Cs2HVS5 in Cm, No. 8 by ML-r²SCAN => shear modulus 6.0 GPa